formula & space group & case & method & remark & result \\
\hline
amorphous SiO₂–HfO₂ dielectric stack incorporating a layer of Mo–Sc–O with cation fractions of 50% Mo and 50% Sc & - & - & ML-r2SCAN & a learned potential made the glass; this method failed a lab check; the HfO2 is largely crystalline & threshold shift -0.162 V \\
mercury palladium selenide (HgPdSe₂) & No. 131 & - & ML-r²SCAN+rVV10 & - & energy of formation -0.22 eV per atom \\
sodium zinc tantalum oxide (NaZn₃TaO₆) & No. 167 & - & ML-r2SCAN & - & electronic permittivity 3.94 \\
AuPTe & No. 1 & - & ML-r2SCAN & - & energy of formation 0.01 eV per atom \\
bilayer NiAsSe₃ & - & - & ML-r²SCAN+rVV10 & this method failed a lab check & work of separation 0.311 J/m² \\
F4̄3m GaN (110)/F4̄3m TiNiSn (100) interface & - & - & ML-r²SCAN+rVV10 & this method failed a lab check & work of separation 2.27 J/m² \\
thallium technetium bromide (Tl₂TcBr₆) & No. 121 & - & ML-HSE06 & - & electronic permittivity 4.86 \\
KMnTe3 & P-1 & - & ML-r²SCAN+rVV10 & - & energy of formation -0.63 eV per atom \\
palladium bismuth germanide (Pd₃Bi₂Ge) & No. 36 & (111)-oriented surface & ML-r2SCAN & - & work function 4.30 eV \\
K0.5Ag0.5TaO3/KNbO3 on SrZrO3(001) & - & - & an ML model of a dielectric-dependent hybrid+SOC & this method failed a lab check & hole barrier from the first layer into the second -0.05 eV \\
amorphous Mg89Al11 oxide & - & - & ML-HSE06 & a learned potential made the glass & estimated gap with tail states 4.32 eV \\
MgCdTe2 & P3m1 & Ga on Mg's site & ML-HSE06 & further charges may be stable & transition level above valence band (+1/0) 1.93 eV \\